Estimates for ideal, clean interfaces

Q: What does estimated r2SCAN+rVV10 give for Pm-3n V3Sn (100)/Fm-3m Al (111)?
A: The work of separation W_sep is 3.12 J m-2.

Q: What does estimated r2SCAN+rVV10 give for Pt3Sn(111) on ReO3(110) (rhenium trioxide structure) (remark: this method has passed no lab check, and failed one on pairs that react)?
A: The work of separation W_sep is 0.55 J m-2.